{"formula": "HfAl", "sg": "P3m1", "xc": "ML-r2SCAN+rVV10", "formation energy [eV/atom]": -0.4}
{"formula": "Cu1 Ge1 P4 Zn2", "sg": "P4/mmm", "xc": "ML-r²SCAN", "formation energy [eV/atom]": 0.0}
{"formula": "Ge10 Mg11 Ni2 O40 Sn7", "sg": "R-3m", "xc": "ML-r²SCAN", "bulk modulus [GPa]": 109}
{"formula": "NaMg2GaTe4", "sg": "C2/m", "case": "(001) surface", "xc": "ML-r2SCAN+rVV10", "ionization energy [eV]": 4.5}
{"formula": "F6 Mg1 Sn1", "sg": "Fm-3m", "xc": "ML-HSE06", "electronic permittivity": 1.9}
{"formula": "Ir1 Os2 Te6", "sg": "Pbca", "xc": "ML-r²SCAN", "shear modulus [GPa]": 84}
{"formula": "interface of AlxGa1−xP (x = 0.8125) with In0.5Al0.5As0.5P0.5, pseudomorphic on GaAs(110)", "xc": "ML-HSE06 with spin–orbit coupling", "remark": "this method failed a lab check", "hole barrier from the first layer into the second [eV]": -0.4}
{"formula": "interface of AlAs1−xSbx (x = 0.25) with AlP1−xSbx (x = 0.6875), pseudomorphic on InP(001)", "xc": "ML-HSE06 with spin–orbit coupling", "remark": "this method failed a lab check", "hole barrier from the first layer into the second [eV]": -0.3}
{"formula": "As2 Ca1 Fr2 O7", "sg": "P2_1/c", "xc": "ML-r²SCAN", "hole mass [m_e]": 13}
{"formula": "MoAu4Zn2", "sg": "R-3m", "xc": "ML-r²SCAN", "estimated band gap [eV]": 0.0}
{"formula": "a-SiO2-SrO (molar ratio 82:18)", "xc": "ML-r2SCAN with HSE06's shift", "remark": "a learned potential made the glass; this method failed a lab check", "estimated Tauc gap [eV]": 6.7}
{"formula": "Ta3Sb on a ZnO(000-1) substrate", "xc": "ML-r²SCAN", "interface energy [J/m²]": -1.9}